Calculated results with some random noise added

Q: What does approximate HSE06 give for Ga replacing a Sn atom next to substitutional N on the O sublattice in rutile SnO2 (space group P42/mnm)?
A: The pair binding energy at total charge -1 is 0.26 eV.

Task: estimate the approximate HSE06 result for C in place of one N atom paired with Li substituting for Ga in wurtzite GaN (space group P63mc) (remark: C_N–Li_Ga can rearrange into a lower defect).
Answer: ε(+1/-2) − E_V 1.33 eV

Task: estimate the approximate HSE06 result for the V_In-F_i pair in bixbyite In2O3 (remark: v_In–F_i(-2) can rearrange into a lower defect; the host may rearrange around v_In–F_i(-2); v_In–F_i can rearrange into a lower defect; F_i can rearrange into a lower defect).
Answer: fixed-charge binding energy (q = -2) 0.76 eV

Task: estimate the approximate HSE06 result for the N interstitial and one N atom in an interstitial position on neighbouring sites in monoclinic HfO2.
Answer: transition level below conduction band (+4/+2) 4.95 eV

Q: What does approximate HSE06 give for O occupying one C site next to one H atom in an interstitial position in 4H-SiC?
A: The fixed-charge binding energy (q = -1) is 0.67 eV.

Task: estimate the approximate HSE06 result for the Sb_Si-V_Si pair in silicon.
Answer: transition level above valence band (+1/0) 0.09 eV

Q: What does approximate HSE06 give for Al on Zr's site next to Sr on Zr's site in monoclinic ZrO2 (space group P21/c)?
A: The binding energy with the Fermi level at mid-gap is -0.13 eV.

Task: estimate the approximate HSE06 result for C occupying one Si site with Hf at a site normally held by Si as its nearest neighbour in quartz (SiO2) (space group P3221) (remark: C_Si–Hf_Si can rearrange into a lower defect).
Answer: fixed-charge binding energy for C_Si(+1) + Hf_Si(0) → C_Si–Hf_Si(+1) 1.02 eV

Q: What does approximate HSE06 give for the Fe_Ga-Sn_Ga pair in monoclinic Ga2O3?
A: The binding energy of the 0 complex is 0.67 eV.

Task: estimate the approximate HSE06 result for B replacing a Ge atom in α-quartz GeO2 (space group P3121).
Answer: transition level above valence band (0/-1) 2.12 eV

Task: estimate the approximate r2SCAN result for the interstitial Si atom carrying total charge 0 in CdTe (zinc-blende).
Answer: migration barrier (in all three dimensions) 0.42 eV

Task: estimate the approximate HSE06 result for C on the As site next to interstitial H in zinc-blende AlAs.
Answer: transition level for 0/-2 relative to the VBM 1.96 eV

Task: estimate the approximate HSE06 result for the F_O-V_Mg complex in rock-salt MgO.
Answer: transition level below conduction band (0/-1) 6.11 eV

Task: estimate the approximate HSE06 result for the Cd_In-P_In complex in zinc-blende InP (space group F-43m).
Answer: 0/-1 transition level relative to the CBM (downward) -0.04 eV

Task: estimate the approximate r2SCAN result for Na migration by the vacancy mechanism in BeO (space group P63mc) (wurtzite, on Be's site, paired with a vacancy of Be, charge -3) (remark: The guest and the vacancy have formal charges of one sign, so they may repel, and be kept together only by the definition).
Answer: rate-limiting migration barrier (within the (0 0 1) plane) 2.15 eV

Task: estimate the approximate HSE06 result for Zr atom at an interstitial site in charge state +2 in La2O3 (hexagonal, unpaired electrons: 2).
Answer: migration barrier (within the (0 0 1) plane) 2.04 eV

Q: What does approximate HSE06 give for the Be_Ga-Cu_Ga pair in zinc-blende GaAs?
A: The ε(0/-1) − E_V is -0.07 eV.

Q: What does approximate HSE06 give for C on S's site next to P on S's site in molybdenite (MoS2) (space group P63/mmc)?
A: The complex binding energy, C_S(0) + P_S(-1) → C_S–P_S(-1) is 1 eV.

Q: What does approximate HSE06 give for a complex of Y substituting for Al and the N vacancy in w-AlN?
A: The defect-pair binding energy for Y_Al(0) + v_N(+1) → Y_Al–v_N(+1) is 0.68 eV.

Q: What does approximate HSE06 give for In interstitial, q = +1 in zircon, ZrSiO4?
A: The energy barrier for diffusion (excluding formation) (along [0 0 1]) is 0.2 eV.

Q: What does approximate r2SCAN give for Al(i) [+3] in crystalline InGaZnO4, with Ga and Zn ordered in rows (remark: r2SCAN's barrier changed by +0.46 eV from the smaller supercell to the larger, so it may not be converged in the cell's size; In r2SCAN a form with the displaced host atom further from the guest, or the host further rearranged, lies up to 0.2 eV below the lowest compact form)?
A: The migration barrier (along [0 1 0]) is 1.56 eV.

Task: estimate the approximate HSE06 result for a complex of the Si-on-Al substitution and the Hf_Al substitutional defect at nearest-neighbour separation in θ-Al2O3.
Answer: -1/-2 level, VBM-referenced 6.49 eV

Task: estimate the approximate HSE06 result for Si substituting for Ga adjacent to a vacant Ga site in zinc-blende GaP (space group F-43m) (remark: Si_Ga–v_Ga can rearrange into a lower defect; v_Ga can rearrange into a lower defect).
Answer: binding energy with the Fermi level at the conduction band's bottom 1.62 eV

Q: What does approximate HSE06 give for N in place of one O atom beside a Cu atom occupying a Zn site in wurtzite ZnO (space group P63mc)?
A: The E_B (neutral) is 0.94 eV.